Estimates for ideal, clean interfaces

Calculations on cubic Ag₂O(100) on top of cubic CsBr(110) with estimated r²SCAN+rVV10 yield an interface separation energy of 0.75 J m⁻².
Calculations on chalcopyrite CaGeN₂(001) on top of hexagonal MgTe(112̄0) with estimated r²SCAN+rVV10 yield an interface separation energy of 1.39 J m⁻².
Calculations on Ir(001) on NiSi2(111) (fluorite structure) with estimated r²SCAN+rVV10 (remark: this method has passed no lab check, and failed one on pairs that react) yield a work of interfacial separation per unit area of 4.66 J m⁻².
Calculations on monoclinic Zn₂V₂O₇(110) on top of rhombohedral RhF₃(011̄2) with estimated r²SCAN+rVV10 yield an interface separation energy of 1.15 J m⁻².
Calculations on Pm-3m TiIr3(110) on R-3m RbNdSe2(10-14) with estimated r²SCAN+rVV10 (remark: this method failed a lab check: work of separation) yield an interface separation energy of 1.67 J m⁻².
Calculations on trigonal IrGe₄(101̄1) on top of cubic RbCaF₃(100) with estimated r²SCAN+rVV10 (remark: this method failed a lab check: work of separation) yield an interface separation energy of 0.65 J m⁻².
Calculations on tetragonal Sn(101) on top of orthorhombic K₂Se₃(110) with estimated r²SCAN+rVV10 (remark: this method failed a lab check: work of separation) yield an interface separation energy of 0.45 J m⁻².
With estimated r²SCAN+rVV10, we obtain for tetragonal Y₂Ge₂O₇(001) on top of cubic PbTe(100) an interface separation energy of 0.74 J m⁻².
With estimated r²SCAN+rVV10, we obtain for Mo(110) bonded to aluminium diboride-structured MgB₂(101̄1) (remark: this method has passed no lab check, and failed one on pairs that react) a work of interfacial separation per unit area of 4.01 J m⁻².
With estimated r²SCAN+rVV10, we obtain for La(111) bonded to Ti-terminated tetragonal perovskite-structured PbTiO₃(100) (remark: this method failed a lab check: a work of adhesion's change between two substrates) a work of interfacial separation per unit area of 2.4 J m⁻².
With estimated r²SCAN+rVV10, we obtain for rhombohedral Ti₂O₃(0001) on top of cubic YH₂(111) an interface separation energy of 1.34 J m⁻².
Calculations on cubic ScPt₃(100) on top of cubic HfC(100) with estimated r²SCAN+rVV10 yield an interface separation energy of 3.23 J m⁻².
Calculations on hexagonal YB₂(112̄0) on top of cubic SrPd₂(111) with estimated r²SCAN+rVV10 yield an interface separation energy of 2.17 J m⁻².
Calculations on orthorhombic CaAg(010) on top of hexagonal Ti(0001) with estimated r²SCAN+rVV10 yield an interface separation energy of 2.01 J m⁻².
Calculations on hexagonal Nb₄AlC₃(0001) on top of hexagonal Hf(0001) with estimated r²SCAN+rVV10 yield an interface separation energy of 4.81 J m⁻².
Calculations on tetragonal TiAl(110) on top of γ-Sr₂GeSe₄(010) with estimated r²SCAN+rVV10 (remark: this method failed a lab check: work of separation) yield an interface separation energy of 1.09 J m⁻².
Calculations on α-MoB(001) on top of orthorhombic Ag₃PS₄(100) with estimated r²SCAN+rVV10 (remark: this method failed a lab check: work of separation) yield an interface separation energy of 1.33 J m⁻².
Calculations on C2/c Ba2ZnO3(001) on Pnma LaYO3(100) with estimated r²SCAN+rVV10 yield an interface separation energy of 1.37 J m⁻².
With estimated r²SCAN+rVV10, we obtain for cubic NbO(100) on top of hexagonal SrAgP(101̄0) (remark: this method failed a lab check: work of separation) an interface separation energy of 1.44 J m⁻².
With estimated r²SCAN+rVV10, we obtain for oP₁₀-CrB₄(101) on top of cubic Cu₃VS₄(100) (remark: this method failed a lab check: work of separation) an interface separation energy of 1.44 J m⁻².
With estimated r²SCAN+rVV10, we obtain for pyrochlore Bi₂Ru₂O₇(111) on top of tetragonal MnPd(110) an interface separation energy of 2.47 J m⁻².
Calculations on fcc Ag(110) on top of half-Heusler TaRuSb(110) with estimated r²SCAN+rVV10 (remark: this method failed a lab check: work of separation) yield an interface separation energy of 2.1 J m⁻².
With estimated r²SCAN+rVV10, we obtain for orthorhombic CsCuO(010) on top of monoclinic V₂O₅(001) an interface separation energy of 1 J m⁻².
Calculations on rock-salt InTe(111) on top of rhombohedral UO₂F₂(0001) with estimated r²SCAN+rVV10 (remark: this method failed a lab check: work of separation) yield an interface separation energy of 0.59 J m⁻².